These calculated values have been blurred a little, so none is exact.

For Al on Ga's site next to Mg on Ga's site in β-Ga2O3 (C2/m), approximate DFT-HSE06 gives the E_c − ε(0/+) as 3.56 eV.
For the S_C-O_i complex in 4H-silicon carbide (remark: S_C–O_i(+2) is lower with its parts further apart), the metastable E_c − ε(+/2+) expected from approximate DFT-HSE06 is about 0.3 eV.
Note on the Σ17(530) Cu GB with S_Cu at the loose site: segregation energy per point defect with approximate DFT-r2SCAN is -0.5 eV.
Approximate DFT-r2SCAN ΔE_m for 3D migration for diffusion of Y-site Hf via Y vacancies in bixbyite yttria (doubly negative): 3.7 eV.
What does approximate DFT-HSE06 give for the binding energy (positive = bound) for E_F at midgap of the v_C-v_Si complex in zinc-blende silicon carbide (remark: v_Si can rearrange into a lower defect)? 2.49 eV.
Approximate DFT-HSE06 predicts the E_c − ε(2−/0) for the Be_In-Zn_In complex in indium phosphide (remark: the host may rearrange around Be_In–Zn_In(0)) to be 0.71 eV.
The predicted E_a for diffusion for Ti migration by the vacancy mechanism in Rh (Fm-3m, fcc, on Rh's site, paired with a vacancy of Rh), using approximate DFT-r2SCAN, is about 3.35 eV.
For the valence band offset (ZnTe relative to HfO2) of ZnTe(110) on a monoclinic HfO2(10-1) substrate, approximate r2SCAN+rVV10 with HSE06 band edges yields 2.07 eV.
We report the approximate DFT-HSE06 binding energy (positive = bound) for neutral defects for Ta on Hf's site next to interstitial H in HfO2 (Pca21) as about 1.99 eV.
For a system consisting of diffusion of Co-site W via Co vacancies in fluorite-type cobalt disilicide, the approximate DFT-r2SCAN highest saddle-point energy for solute jumps is 2.3 eV.
In approximate DFT-r2SCAN, the segregation energy E_seg from the GaAs interior associated with interfacial As-site Te in the AlAs/GaAs(001) heterostructure (0.78×10¹⁴ atoms/cm²) is 0.06 eV.
We report the approximate r2SCAN+rVV10 with HSE06 band edges p-type barrier height for YSe(100) on a cubic ZnS(110) substrate (remark: this method failed a lab check: a barrier's change between two metals on one substrate) as 2.2 eV.
The short answer is that the approximate HSE06 with spin–orbit coupling (Ansatz) impurity segregation energy from the bulk for As for Ge in plane 1 (site 2, with 2 Ge and 2 Si as neighbours) at a contact of amorphous Ti0.50(Si,Ge)0.50 on Si0.5Ge0.5, sample 7 is -0.8 eV.
Within the approximate r2SCAN with HSE06 band edges approximation, the p-type barrier height for Si(100) covered by Hf5Si3, with S segregation (remark: this method failed its lab check) takes the value about 1.0 eV.
We report the approximate r2SCAN+rVV10 with HSE06 band edges conduction band offset (CuInS2 relative to BaO) for CuInS2(101) on a BaO(100) substrate as about -2.13 eV.
The short answer is that the approximate DFT-r2SCAN E_a for diffusion for diffusion of Mo-site Ge via Mo vacancies in molybdenum is about 4.11 eV.
Method: approximate DFT-r2SCAN; property: segregation energy E_seg from the GaN interior; structure: interfacial N-site S in the In0.25Ga0.75N/GaN(0001) heterostructure (2.85×10¹⁴ atoms/cm²); value: -0.5 eV.
At the approximate DFT-r2SCAN level, the lowest energy found at a separation of 5.28 Å relative to the nearest-neighbor pair (charge state -2) for the P_Se-Ta_W complex in 2H-tungsten diselenide (P63/mmc, no. 194) is -0.32 eV.
